Surrogate-model predictions

{"formula": "zinc-blende InP", "case": "interstitial Cr atoms in the +2 charge state", "xc": "ML-r2SCAN", "migration enthalpy [eV]": 0.91}
{"formula": "cubic diamond (C)", "case": "complex of a Be_C substitution and a Co_i interstitial", "xc": "ML-predicted HSE06", "neutral complex dissociation energy [eV]": 5.86}
{"formula": "c-Si", "case": "interstitial Ni atom adjacent to one H atom in an interstitial position", "xc": "ML-HSE06", "binding energy of the -1 complex [eV]": 0.6}
{"formula": "c-In2O3", "case": "Lu at a site normally held by In next to an interstitial Mn atom", "xc": "estimated HSE06", "remark": "shallow levels aren't counted", "energy of the +4/+3 transition above the valence band top [eV]": 0.6}
{"formula": "monoclinic Ga2O3", "case": "P on the Ga sublattice and interstitial H on neighbouring sites", "xc": "surrogate HSE06", "complex binding energy with E_F at mid-gap [eV]": -0.47}
{"formula": "m-HfO2", "case": "nearest-neighbor pair of the oxygen vacancy and beryllium substituting for hafnium", "xc": "ML-estimated HSE06", "binding energy, neutral complex from neutral partners [eV]": 7.14}
{"formula": "HfZrO4", "sg": "Pc", "case": "As substituting for O paired with K substituting for Hf at nearest-neighbour distance, an ordered alloy", "xc": "ML-estimated HSE06", "fixed-charge binding energy (q = +2) [eV]": 3.83}
{"formula": "hexagonal La2O3", "sg": "P-3m1", "case": "C_O-Mn_i complex", "xc": "ML-predicted HSE06", "binding energy when E_F lies at mid-gap [eV]": 0.73}
{"formula": "BAs", "sg": "F-43m, No. 216", "case": "interstitial vanadium diffusion, zinc-blende, charge state +1", "xc": "estimated r2SCAN", "migration barrier [eV]": 2.35}
{"formula": "wurtzite GaN", "sg": "P63mc", "case": "Ni_i-Ni_i complex", "xc": "ML-estimated HSE06", "remark": "shallow levels aren't counted", "+1/0 thermodynamic level (from VBM) [eV]": 1.83}
{"formula": "ZrO2", "case": "-6 state of Sr(Zr) diffusing via V(Zr), tetragonal", "xc": "estimated r2SCAN", "long-range migration barrier [eV]": 3.1}
{"formula": "alpha-quartz SiO2", "sg": "P3221", "case": "nearest-neighbour pair of the N_i defect and Fe at a site normally held by Si", "xc": "ML-estimated HSE06", "association energy for Fe_Si(-1) + N_i(-1) → Fe_Si–N_i(-2) [eV]": -0.95}
{"formula": "bixbyite Sc2O3", "case": "Cl_O–V_O complex in the +3 charge state", "xc": "ML-estimated r2SCAN", "long-range migration barrier [eV]": 1.64}
{"formula": "SiC", "case": "N in interstitial configuration carrying total charge -1, 3C", "xc": "ML-HSE06", "migration energy [eV]": 2.43}
{"formula": "Al2O3", "sg": "C2/m", "case": "0 state of the interstitial Hf atom, θ-phase", "xc": "estimated HSE06", "long-range migration barrier [eV]": 0.76}
{"formula": "wurtzite AlN", "case": "nearest-neighbor pair of a Fe atom occupying an Al site and a C_N substitution", "xc": "surrogate HSE06", "binding energy for E_F pinned at the conduction band's bottom [eV]": -0.71}
{"formula": "InGaZnO4", "sg": "P2/m", "case": "Fe on Ga's site next to interstitial O, an ordered alloy", "xc": "ML-estimated HSE06", "binding energy (Fermi level at mid-gap) [eV]": 0.17}
{"formula": "zinc-blende GaAs", "sg": "F-43m", "case": "Ga occupying one As site directly beside the F_i defect", "xc": "ML-predicted HSE06", "binding energy (positive if they attract) (Ga_As(+1) + F_i(-1) → Ga_As–F_i(0)) [eV]": 0.99}
{"formula": "anatase (TiO2)", "case": "Ca_Ti-Se_O pair", "xc": "surrogate HSE06", "remark": "shallow levels aren't counted", "transition level above valence band (+4/+2) [eV]": 1.55}
{"formula": "ZnO", "sg": "P63mc", "case": "interstitial Ga in charge state +1, wurtzite", "xc": "ML-r2SCAN", "kinetic barrier to long-range diffusion [eV]": 0.81}
{"formula": "ceria (CeO2)", "case": "Ca on the Ce sublattice directly beside the Ce vacancy", "xc": "ML-predicted HSE06", "remark": "shallow levels aren't counted", "transition level above valence band (-4/-6) [eV]": 2.02}
{"formula": "orthorhombic Si2N2O", "case": "nearest-neighbor pair of a V_Si vacancy and Mg substituting for Si", "xc": "ML-HSE06", "pair binding energy (Mg_Si(-2) + v_Si(0) → Mg_Si–v_Si(-2)) [eV]": 1.08}
{"formula": "molybdenite (MoS2)", "sg": "P63/mmc", "case": "Nb on the Mo sublattice immediately neighbouring a single Ag atom replacing Mo", "xc": "ML-HSE06", "remark": "shallow levels aren't counted", "transition level below conduction band (0/-1) [eV]": 1.22}
{"formula": "germanium", "case": "interstitial O immediately neighbouring one Ga atom in place of a host Ge atom", "xc": "surrogate HSE06", "binding energy evaluated at the valence band's top [eV]": 0.12}
{"formula": "SiGe, ordered as zinc blende (the real alloy is random)", "case": "P substituting for Si and one Ni atom in an interstitial position side by side", "xc": "estimated HSE06", "binding energy associated with P_Si(+1) + Ni_i(0) → P_Si–Ni_i(+1) [eV]": 0.02}
{"formula": "InGaAs2", "sg": "P-4m2", "case": "Mn migration by the interstitial mechanism, ordered zinc-blende, charge 0", "xc": "ML-r2SCAN", "diffusion barrier [eV]": 0.4}
{"formula": "β-Si3N4", "sg": "P63/m", "case": "La_Si-Mn_i complex", "xc": "estimated HSE06", "remark": "shallow levels aren't counted", "thermodynamic charge transition level (-1/-2) from the valence band [eV]": 5.45}
{"formula": "BeO", "case": "+5 state of P_i, wurtzite", "xc": "surrogate HSE06", "migration enthalpy [eV]": 3.65}
{"formula": "MgO", "sg": "Fm-3m", "case": "complex of S on the O site and substitutional Sr on the Mg sublattice", "xc": "ML-predicted HSE06", "remark": "shallow levels aren't counted", "ε(+2/+1) referenced to the valence band edge [eV]": 0.77}
{"formula": "CaF2", "sg": "Fm-3m", "case": "Cr migration by the interstitial mechanism, fluorite-type, charge +2", "xc": "surrogate r2SCAN", "long-range migration barrier [eV]": 1.57}
{"formula": "zinc-blende ZnSe", "case": "first-neighbour pair formed by the F_i defect and the Ca_Zn substitutional defect", "xc": "estimated HSE06", "binding energy (attraction positive) for Ca_Zn(0) + F_i(0) → Ca_Zn–F_i(0) [eV]": 0.39}